Surrogate-model predictions for known or invented materials

Calculations on V2NiSeS4 [Cmcm] with ML-r²SCAN+rVV10 yield an estimated bandgap energy of 0.00 eV.